Estimates from a network trained on simulations for possibly hypothetical materials (not first-principles results).

Compound & Space group & Theory & Shear modulus [GPa] \\
\hline
Ba2LaPt & P4/nmm & ML-r2SCAN+rVV10 & 8.4 \\
Cd2SiO5 & Imm2 & ML-r2SCAN & 19.8 \\
Bi2OTe2 & C2/m, no. 12 & ML-r2SCAN+D4 & 13.8 \\
TaTi8Al6Te & Pmmm, no. 47 & ML-PBEsol & 64 \\
Y7AlIn8S10O7 & P-1, no. 2 & ML-r2SCAN+rVV10 & 25.6 \\
Zr4B21Ir7N & P-6m2, no. 187 & ML-r2SCAN & 169 \\
IrPdTi2 & Fm-3m, no. 225 & ML-r2SCAN & 37.9 \\
WSi26N27 & Cm, no. 8 & ML-r2SCAN+rVV10 & 111 \\
Cr2TcO6 & P42/mnm, no. 136 & ML-r2SCAN+U & 114 \\
BaCaSb & P63/mmc & ML-r2SCAN+rVV10 & 19.9 \\
Ho2Ge3Si & R-3c & ML-r2SCAN & 37.1 \\
Sc5Zn2Ge2Ir3 & P6/mmm, no. 191 & ML-r2SCAN & 53 \\